Estimated by a model fitted to DFT

the fcc Rh(100)/cubic ZnS(110) interface was studied in surrogate r2SCAN+rVV10 (remark: this method failed a lab check: work of separation), where its work of separation equals 2.29 J/m².